Machine-learning estimates, not calculations

Formula & Symmetry & Case & Theory & Remark & Result \\
\hline
silicon & - & germanium on a lattice site paired with interstitial vanadium & surrogate hybrid DFT (HSE06) & shallow levels aren't counted & transition level ε(+2/+1) measured from the VBM 0.38 eV \\
2H-AlN & - & Mo substituting for Al adjacent to one K atom in an interstitial position & estimated HSE06 & shallow levels aren't counted & transition level above valence band (0/-1) 4.83 eV \\
2H-WSe2 & P63/mmc & O replacing a Se atom paired with a Ta_W substitution & ML-HSE06 & shallow levels aren't counted & thermodynamic 0/-1 level above the valence band 0.07 eV \\
4H-SiC & - & complex of a chlorine atom occupying a carbon site and interstitial chlorine & estimated HSE06 & shallow levels aren't counted & thermodynamic +4/+2 level above the valence band 0.58 eV \\
cubic Sc2O3 & - & S on O's site next to W on Sc's site & ML-estimated HSE06 & shallow levels aren't counted & energy of the +2/+1 transition above the valence band top 3 eV \\
wurtzite GaN & - & Ga at an interstitial site directly beside Zr on the Ga sublattice & estimated HSE06 & shallow levels aren't counted & transition level for +1/0 relative to the VBM 2.83 eV \\
β-Si3N4 & - & Zn_Si-Zn_Si complex & ML-HSE06 & shallow levels aren't counted & -1/-2 level, VBM-referenced 1.27 eV \\
θ-Al2O3 & - & Ba_Al substitution paired with a C_O substitution & ML-estimated HSE06 & shallow levels aren't counted & transition level above valence band (+3/+1) 2.31 eV \\
tungstenite (WS2) & P63/mmc & substitutional La on the W site paired with Be on the W sublattice at nearest-neighbour distance & ML-estimated HSE06 & shallow levels aren't counted & location of ε(-2/-3) above the valence band edge 1.48 eV \\
monoclinic HfO2 & - & 1NN complex of As on the Hf sublattice with one Hf atom in an interstitial position & ML-predicted HSE06 & shallow levels aren't counted & transition level above valence band (+1/0) 4.31 eV \\
cubic AlAs & - & Ti substituting for Al directly beside Be on the Al sublattice & ML-estimated HSE06 & shallow levels aren't counted & 0/-1 charge-state transition energy above the VBM 1.35 eV \\
bixbyite In2O3 & - & complex of Be substituting for In and a C atom at an interstitial site & ML-estimated HSE06 & shallow levels aren't counted & +3/+1 charge-state transition energy above the VBM 2.33 eV \\
monoclinic ZrO2 & P21/c & Be on Zr's site next to Nb on Zr's site & surrogate HSE06 & shallow levels aren't counted & ε(-1/-2) referenced to the valence band edge 4.26 eV \\
quartz-type GeO2 & - & single C interstitial directly beside the Si-on-Ge substitution & ML-predicted HSE06 & shallow levels aren't counted & transition level above valence band (+1/0) 3.42 eV \\
zinc-blende CdTe & - & scandium replacing a cadmium atom beside substitutional fluorine on the tellurium sublattice & ML-estimated HSE06 & shallow levels aren't counted & transition level above valence band (+2/0) 1.08 eV \\
α-quartz SiO2 & - & Zr in place of one Si atom beside substitutional Si on the O sublattice & surrogate HSE06 & shallow levels aren't counted & (-1/-2) level measured from the valence band maximum 5.56 eV \\
CaF2 & Fm-3m & Nb_Ca-Se_F pair & ML-HSE06 & shallow levels aren't counted & ε(-1/-2) − E_V 8.97 eV \\
2H-MoS2 & P63/mmc & Na interstitial adjacent to a vacant S site & ML-predicted HSE06 & shallow levels aren't counted & +1/0 thermodynamic level (from VBM) 0.34 eV \\
wurtzite BeO & - & vacancy left by a missing O atom next to an interstitial C atom & surrogate HSE06 & shallow levels aren't counted & +2/+1 ionization level above the VBM 3.56 eV \\
rutile SnO2 & P42/mnm & Ta in place of one Sn atom beside a Ge_Sn substitution & ML-HSE06 & shallow levels aren't counted & ε(+2/+1) above the valence band maximum 0.05 eV \\
zinc-blende GaAs & F-43m & first-neighbour pair formed by a vacant Ga site and one Ni atom in an interstitial position & ML-predicted HSE06 & shallow levels aren't counted & ε(+1/0) above the valence band maximum 0.02 eV \\
bulk hexagonal BN & - & single F atom replacing N paired with W substituting for B at nearest-neighbour distance & estimated HSE06 & shallow levels aren't counted & ε(+3/+2) referenced to the valence band edge 0.61 eV \\
MgO & Fm-3m & S substituting for O paired with Ti on the Mg site & surrogate HSE06 & shallow levels aren't counted & position of the +2/+1 level above the VBM 3.13 eV \\
crystalline InGaZnO4, with Ga and Zn ordered in rows & - & Al on the In sublattice with one Al atom in place of a host Ga atom as its nearest neighbour & ML-HSE06 & shallow levels aren't counted & transition level above valence band (+1/0) 0.09 eV \\